Estimated by a model fitted to DFT

formula; theory; remark; work of separation [J/m²]
rhombohedral AlF3(11-20)/trigonal GeO2(10-11); ML-estimated r2SCAN+rVV10; -; 1.3
cubic FeNi3(110)/cubic Ti3AlC(110); ML-estimated r2SCAN+rVV10; -; 4.6
monoclinic Co2Al9(001)/tetragonal LaSF(001); ML-estimated r2SCAN+rVV10; this method failed a lab check: work of separation; 1.1
TaN(10-10) (P-62m)/cubic LaMg3(111); ML-estimated r2SCAN+rVV10; -; 3.3
orthorhombic Cd2GeAs4(001)/SiO2(110) (I-42d); ML-estimated r2SCAN+rVV10; -; 1
cubic ScPd3(111)/cubic Tl2PtCl6(100); ML-estimated r2SCAN+rVV10; this method failed a lab check: work of separation; 0.9
P63/mmc Ta2GaC(0001) on P-6m2 InSe(0001); ML-estimated r2SCAN+rVV10; this method failed a lab check: work of separation; 1.9
cubic Co2MnAl(111)/trigonal La2O3(0001); ML-estimated r2SCAN+rVV10; this method failed a lab check: work of separation; 2.5
cubic PrMg(110)/monoclinic Pb2O3(100); ML-estimated r2SCAN+rVV10; this method failed a lab check: work of separation; 3.4
R-3 Pd20Te7(01-12) on I4/mmm Sr2ZnN2(001); ML-estimated r2SCAN+rVV10; this method failed a lab check: work of separation; 1.3
cubic CoGa(110)/orthorhombic BaH2(100); ML-estimated r2SCAN+rVV10; this method failed a lab check: work of separation; 1.5
orthorhombic CrB(111)/tetragonal Sn(110); ML-estimated r2SCAN+rVV10; -; 2.1
cubic LaSn3(110)/cubic ScNi2(100); ML-estimated r2SCAN+rVV10; -; 2.9
orthorhombic LaScO3(111)/orthorhombic LaLuO3(100); ML-estimated r2SCAN+rVV10; -; 1.4
hexagonal Ru(10-10)/tetragonal Bi2O2Te(103); ML-estimated r2SCAN+rVV10; this method failed a lab check: work of separation; 2.2
P-6m2 MoC(10-11) on Cmcm HfSi2(010); ML-estimated r2SCAN+rVV10; -; 4.7
tetragonal PdHg(111)/orthorhombic TaNi3(001); ML-estimated r2SCAN+rVV10; -; 3.3
tetragonal Y2BiO2(001)/cubic LaAlO3(110); ML-estimated r2SCAN+rVV10; this method failed a lab check: work of separation; 1.7
cubic CoAl2O4(100)/orthorhombic SrZrO3(101); ML-estimated r2SCAN+rVV10; -; 2.5
hexagonal Be(0001)/rhombohedral MgPdF6(01-12); ML-estimated r2SCAN+rVV10; this method failed a lab check: work of separation; 2.8
TaN(10-11) (P-6m2)/hexagonal Ti5Si3(10-10); ML-estimated r2SCAN+rVV10; -; 4.3
P-4m2 CdZnTe2(100) [zincblende (110)] on Fm-3m KBr(110); ML-estimated r2SCAN+rVV10; -; 0.5
cubic VTc(110)/cubic Pd(110); ML-estimated r2SCAN+rVV10; -; 4.5
tetragonal ZnSnP2(110)/orthorhombic BaMgF4(010); ML-estimated r2SCAN+rVV10; -; 0.6